Properties predicted by machine learning for real and hypothetical materials:

* Se77Sb14Si9 glass: ML-r2SCAN+D3 (remark: a learned potential made the glass) estimated gap without tail states 1.39 eV
* Si0.69Sr0.31O1.52N0.11 glass: ML-DFT-HSE06 (remark: a learned potential made the glass) estimated gap with tail states 4.76 eV